{"compound": "AlCdSbO6", "space_group": "P4_2nm, No. 102", "method": "ML-r²SCAN+U and HSE06", "C12 [GPa]": 164}
{"compound": "La4RuCu", "space_group": "P4/mmm, No. 123", "method": "ML-r2SCAN", "Poisson's ratio σ": 0.330}
{"compound": "Y4Zn2Ga5", "space_group": "P2/m, No. 10", "method": "ML-r2SCAN", "predicted fundamental gap including spin–orbit effects [eV]": 0.00}
{"compound": "CaInSb7Pd55S14", "space_group": "P4mm, No. 99", "method": "ML-r2SCAN", "reflectance at the local minimum of the reflection spectrum [%]": 46.3}
{"compound": "Sc4HfN5", "space_group": "R-3m, No. 166", "method": "ML-r2SCAN", "volume per atom [A^3/atom]": 11.3}
{"compound": "Sr2Zr2Ta2Ge2O15", "space_group": "I4_1md, No. 109", "method": "ML-r²SCAN shifted to the HSE06 gap", "ideal solar cell efficiency for a 0.5 μm thick absorber with direct absorption only [%]": 0.1}
{"compound": "ZnGa2Se4", "space_group": "P-42m", "method": "ML-r2SCAN", "c-axis hole mass mh,c [m₀]": 1.04}
{"compound": "LaYCu", "space_group": "P-6m2, No. 187", "method": "ML-r2SCAN", "plasmonic figure of merit −ε′/ε″ at 633 nm": 0.48}